Rough figures, taken from calculations and perturbed at random.

Entry for aluminum-vacancy-assisted migration of aluminum-site tin in AlN (P63mc, wurtzite, charge state -2): approximate HSE06 energy at the top of the highest solute-atom jump = about 1.36 eV.
The energy at the top of the highest solute-atom jump obtained with approximate r2SCAN for Mo migration by the vacancy mechanism in ZrN (Fm-3m, rock-salt, on Zr's site, paired with a vacancy of Zr) (remark: The lowest form has the vacancy as far from the guest as the definition allows, so they may repel, and be kept together only by the definition) is 3.6 eV.
In this work, the energy at the top of the highest solute-atom jump for titanium-vacancy-assisted migration of titanium-site cobalt in TiN (Fm-3m, rock-salt) (remark: The lowest form has the vacancy as far from the guest as the definition allows, so they may repel, and be kept together only by the definition) at the approximate r2SCAN level is 1.30 eV.
Applied to arsenic-vacancy-assisted migration of arsenic-site phosphorus in AlAs (F-43m, zinc-blende, charge state +1) (remark: The lowest form's or the saddle's largest moves, in the smaller cell and then in HSE06, add up to over 0.8 Å, so HSE06's value is less sure), approximate r2SCAN gives the energy at the top of the highest solute-atom jump as 2.06 eV.
The approximate HSE06 result for the energy at the top of the highest solute-atom jump of oxygen-vacancy-assisted migration of oxygen-site fluorine in Al2O3 (C2/m, θ-phase, charge state +1) (remark: At the highest saddle the closed shell isn't the lowest electronic state) is about 3.68 eV.
According to approximate r2SCAN, the energy at the top of the highest solute-atom jump for rhodium-vacancy-assisted migration of rhodium-site tin in Rh (Fm-3m, fcc) equals 1.05 eV.
In this work, the energy at the top of the highest solute-atom jump for F migration by the vacancy mechanism in Si2N2O (Cmc21, orthorhombic, on N's site, paired with a vacancy of N, charge +3) (remark: r2SCAN's barrier changed by -0.31 eV from the smaller supercell to the larger, so it may not be converged in the cell's size; The guest and the vacancy have formal charges of one sign, so they may repel, and be kept together only by the definition; At the highest saddle the closed shell isn't the lowest electronic state) at the approximate r2SCAN level is about 3.7 eV.
Modelling gallium-vacancy-assisted migration of gallium-site scandium in GaP (F-43m, zinc-blende, charge state -3) with approximate HSE06, one finds that the energy at the top of the highest solute-atom jump is 0.6 eV.
System: nitrogen-vacancy-assisted migration of nitrogen-site carbon in AlN (P63mc, wurtzite, charge state 0); functional: approximate HSE06; energy at the top of the highest solute-atom jump: 4.33 eV.
